Estimated by a model fitted to DFT

compound & theory & remark & W$_{sep}$ [J m-2] \\
\hline
Pm-3m Cu3Au(100) on Pbcn Rh2O3(100) & ML-estimated r2SCAN+rVV10 & this method failed a lab check: work of separation & 2.6 \\
Pm-3m KZnF3(110) on Fm-3m BaO(100) & ML-estimated r2SCAN+rVV10 & - & 0.4 \\
P42/mnm SnO2(100) on Fm-3m KCl(100) & ML-estimated r2SCAN+rVV10 & - & 0.3 \\
P-6m2 TaN(11-20) on Pnma CaH2(100) & ML-estimated r2SCAN+rVV10 & this method failed a lab check: work of separation & 2.3 \\
tetragonal barium hydride chloride (101)/cubic lithium bromide (100) & ML-estimated r2SCAN+rVV10 & - & 0.3 \\
hexagonal thallium(10$\bar{1}$0)/tetragonal potassium tetrachloroplatinate (100) & ML-estimated r2SCAN+rVV10 & this method failed a lab check: work of separation & 0.3 \\
orthorhombic trinickel boride (011)/tantalum nitride (10$\bar{1}$1) (P$\bar{6}$2m) & ML-estimated r2SCAN+rVV10 & - & 3.7 \\
P6/mmm ThIr5(0001) on Pm-3m TbMg(110) & ML-estimated r2SCAN+rVV10 & - & 4.3 \\
tetragonal Gd$_2$BiO$_2$(001)/cubic titanium nickel tin (100) & ML-estimated r2SCAN+rVV10 & this method failed a lab check: work of separation & 2.2 \\
R-3m BaNiF6(10-10) on P-3m1 Pr2O2S(0001) & ML-estimated r2SCAN+rVV10 & - & 1.5 \\
P6/mmm YCu5(0001) on I41/a SrAu2O4(110) & ML-estimated r2SCAN+rVV10 & this method failed a lab check: work of separation & 4.3 \\
hexagonal lutetium(0001)/cubic nickel disilicide (111) & ML-estimated r2SCAN+rVV10 & - & 3.3 \\
I4/mmm Pt2Si(100) on Pnnm FeSe2(101) & ML-estimated r2SCAN+rVV10 & this method failed a lab check: work of separation & 1.5 \\
Fm-3m Rb2Se(110) on R-3m CaCN2(11-20) & ML-estimated r2SCAN+rVV10 & - & 0.7 \\
platinum(001) coating on B-terminated rhenium diboride (0001) (rhenium diboride structure) & ML-estimated r2SCAN+rVV10 & this method has passed no lab check, and failed one on pairs that react & 3.6 \\
hexagonal osmium(10$\bar{1}$1)/tetragonal molybdenum dioxide (100) & ML-estimated r2SCAN+rVV10 & - & 2.8 \\
cubic lanthanum(111)/orthorhombic Nb$_3$B$_4$(001) & ML-estimated r2SCAN+rVV10 & - & 3.1 \\
monoclinic Cu$_2$SiSe$_3$(010)/orthorhombic lanthanum gallate (100) & ML-estimated r2SCAN+rVV10 & - & 1.5 \\
cubic ErAuSn(110)/orthorhombic barium magnesium fluoride (010) & ML-estimated r2SCAN+rVV10 & - & 0.8 \\
rhombohedral barium hexafluorosilicate (11$\bar{2}$0)/tetragonal copper aluminum disulfide (101) & ML-estimated r2SCAN+rVV10 & - & 0.4 \\
Ru(0001) on MgF2(100) (rutile structure) & ML-estimated r2SCAN+rVV10 & this method failed a lab check: a work of adhesion's change between two substrates & 0.5 \\
hexagonal nickel antimonide (10$\bar{1}$0)/cubic scandium arsenide (100) & ML-estimated r2SCAN+rVV10 & - & 0.7 \\
orthorhombic barium indate (100)/hexagonal silver aluminate (10$\bar{1}$0) & ML-estimated r2SCAN+rVV10 & - & 1.4 \\
hexagonal pentatitanium trisilicide (10$\bar{1}$0)/cubic lutetium oxide (110) & ML-estimated r2SCAN+rVV10 & this method failed a lab check: work of separation & 2.3 \\